Estimates, from a fitted model

# ML-estimated band gap energy [eV]; ML-estimated Debye temperature θ_D [kelvin]
AlK2SbTe4 is 1.14 151
LiSb(PS3)2 is 2.42 223
LiNb0.43Ta0.57O3 is 4.04 505
As2Cu3Se2V is 0.98 237
KY7S11 is 2.50 304
tetragonal CeOS2Sb (P4/nmm, no. 129) is 0.89 258
Br3CaRb is 6.45 161
SrTmCuS1.8Se1.2 is 2.32 264
GeS6SbY is 2.06 260
Br6HfK2 is 3.90 137
CeTmSe3 is 1.10 228
BaPrGaGeS6 is 2.99 275
BiKP2S7 is 2.22 206
Ag3Se3Y is 1.11 191
NaInS1.58Se0.42 is 2.87 274
NaSb(PSe3)2 is 1.89 167
BeCsP is 1.96 287
K1.95Cs0.05S is 2.18 241
CdCu2O2Se2Sr2 is 1.94 246
Dy2Be1.9Zn0.1GeO7 is 5.85 534
Li0.94Mn0.04Co0.96O2 is 1.67 615
ErFe0.88Cr0.12O3 is 2.03 473
BaCeTe2 is 1.50 173
CaMg1.4Zn0.6As2 is 1.57 349
Bi0.4Tm0.6VO4 is 2.67 360
AsF6NaS2 is 3.84 203
K3Ta2AsSe3.3O7.7 is 2.38 246
Cs2O9P2Ti is 3.36 359
Ba3La0.15Sc0.85AlO6 is 4.93 370
GaSI0.85Cl0.15 is 3.05 174
Cu2.9Ag0.1AsS4 is 1.34 321
KLa2PO6 is 5.94 397